# Learned estimates of DFT results for possibly hypothetical materials

formula  space group  functional  remark  result
barium calcium telluride BaCaTe2  R-3m, no. 166  ML-r²SCAN+rVV10  -  effective mass (holes) 0.62 mₑ
a-Ti0.69La0.31O1.845  -  ML-r²SCAN+rVV10  a learned potential made the glass  material density 4.83 g/cc
Ca2ZnCu7Ni2  Pmma  ML-r2SCAN  -  rigidity modulus 43.6 GPa
In0.3125Al0.3125Ga0.375As0.75Sb0.25/Al0.5Ga0.5As0.25Sb0.75 interface grown on InP(001)  -  ML-HSE06 + spin-orbit coupling  this method failed a lab check  VBM of In0.3125Al0.3125Ga0.375As0.75Sb0.25 relative to Al0.5Ga0.5As0.25Sb0.75 -0.32 eV